SiSn (Sn content 6.25%)/SiGe (Ge content 84.375%) heterojunction, strained to Si0.75Ge0.25 (001) / ML-HSE06+SOC (remark: this method failed a lab check) / conduction band step from Si0.9375Sn0.0625 to Si0.15625Ge0.84375: 0.36 eV